Estimated by a model fitted to DFT

estimated HSE06 gives As on Si's site next to Ge on C's site in 4H-SiC a binding energy of the neutral pair of 0.26 eV.
ML-predicted HSE06 gives a complex of substitutional La on the Al sublattice and an extra, interstitial F atom in θ-Al2O3 (space group C2/m) a binding energy (Fermi level at the conduction band's bottom) of 0.72 eV.
surrogate HSE06 gives substitutional N complexed with vanadium in an interstitial position in diamond cubic silicon a binding energy Eb for (N(Si)–vanadium(i))^+ from N(Si)^0 + vanadium(i)^+ (isolated defects minus complex) of 1.89 eV.
ML-estimated HSE06 predicts that lithium substituting for hafnium paired with a strontium atom occupying a hafnium site in polar orthorhombic HfO2 has a binding energy (attraction positive) for Li_Hf(-3) + Sr_Hf(-2) → Li_Hf–Sr_Hf(-5) of -0.65 eV.
ML-predicted HSE06 predicts that the Nb-on-Ga substitution paired with C substituting for Ga at nearest-neighbour distance in wurtzite GaN has a binding energy of the complex formed via C_Ga(+1) + Nb_Ga(+2) → C_Ga–Nb_Ga(+3) of -0.08 eV.
ML-estimated HSE06 predicts that a nearest-neighbor pair of a K_i interstitial and W substituting for Ga in beta-Ga2O3 (space group C2/m) has a binding energy of the complex formed via W_Ga(+2) + K_i(+1) → W_Ga–K_i(+3) of -0.7 eV.
ML-HSE06 gives the Ca_Zr-Zr_O complex in monoclinic ZrO2 a pair binding energy at total charge -2 of 0.57 eV.